# Neural-network predictions (not simulated directly)

Formula & Symmetry & System & Method & Remark & Result \\
\hline
MgAl$_{4}$Cu$_{3}$Pt$_{2}$ & P$\bar{3}$m1 & - & ML-DFT-r2SCAN & - & states at Fermi level with spin-orbit coupling 0.246 per eV per atom \\
CuAlGeO$_{4}$ & I$\bar{4}$ & Cu$_\text{Al}$ center, in the growth regime where the defect forms most readily & ML-r2SCAN with HSE06 band edges & further charges may be stable & formation energy with Fermi level at valence band top (charge +2) 1.09 eV \\
AgInSnO$_{4}$ & Imma & 300 K & ML-DFT-r2SCAN & - & lattice thermal diffusivity 1.18 mm²/s \\
K$_{6}$MgO$_{4}$ & P6$_{3}$mc & - & ML-DFT-r2SCAN & - & largest longitudinal g 40 mV m/N \\